Estimated by a model fitted to DFT

Crystal; System; Theory; Remark; Result
HfO2; Mn interstitial in the +2 charge state, polar orthorhombic; ML-HSE06; -; long-range migration barrier 2.82 eV
wurtzite GaN; Fe_Ga-Mn_Ga complex; ML-HSE06; shallow levels aren't counted; ε(+2/+1) referenced to the valence band edge 0.22 eV
theta-Al2O3; Ca_Al-Ni_i complex; ML-HSE06; -; binding energy (positive if they attract) (between neutral defects) 3.72 eV
4H-SiC; B substituting for Si next to a N_i interstitial; ML-predicted HSE06; -; binding energy associated with B_Si(-1) + N_i(+1) → B_Si–N_i(0) 2.27 eV